A fitted model's guesses (not calculations).

ML-r2SCAN run on Ca4CuIn3 in P4/mmm finished: least unscreened plasma energy over polarisations = 5.0 eV
ML-r2SCAN run on Sc5ZnIn4PdAu in R-3m finished: least unscreened plasma energy over polarisations = 2.7 eV